Estimates, from a fitted model

# ML-estimated band gap [eV]; ML-estimated enthalpy of formation ΔH_f [eV/atom]; ML-estimated Debye temperature [kelvin]
Gd3Mg2Nb7O24 is 4.19 -3.18 453
Ba3P2 is 1.09 -1.18 193
LiTi0.76Sn0.24PO5 is 3.57 -2.74 576
GeP2 is 1.47 -0.11 346
Rb2PdI2Cl4 is 1.57 -1.22 140
YFe2ClO4 is 1.73 -2.34 412
Cu0.4125Nb0.1375Ag0.4InTe2 is 0.95 -0.31 166
Cs1.94Rb0.06TeBr6 is 2.21 -1.21 121
Rb1.56Ni2.2Hf5.8O16 is 3.15 -3.09 393
Co2P3I is 0.61 -0.44 436
RbSe6F is 1.95 -0.53 154
AsBaS4Sb is 2.18 -0.89 201
B6PS5Cl is 2.85 -0.49 392
CdAlAsS is 2.23 -0.73 284
Hf0.01Pb0.99Se is 0.24 -0.51 164
SrMg2P2 is 2.09 -1.13 424